Learned estimates of DFT results for known or invented materials

[ML-DFT (r2SCAN)] Ni8PtSi2O14 (C2): elastic constant (C12) = 130 GPa
[ML-DFT (r2SCAN)] SIr6Al5 (Cmmm): elastic constant (C12) = 143 GPa
[ML-DFT (r2SCAN)] YIrGe2 (Cmcm): elastic constant (C12) = 93 GPa
[ML-DFT (r2SCAN)] Mn3PtN (Pm-3m): elastic constant (C12) = 85 GPa
[ML-DFT (r2SCAN)] MgSc6NiO2 (P4/mmm): elastic constant (C12) = 57 GPa
[ML-r²SCAN+U] LaMnTeO6 (C2/c): elastic constant (C12) = 120 GPa
[ML-DFT (r2SCAN)] In3NiPt6 (P4_2/nmc): elastic constant (C12) = 161 GPa
[ML-DFT (r2SCAN)] Ga5Cu (P4/mmm): elastic constant (C12) = 63 GPa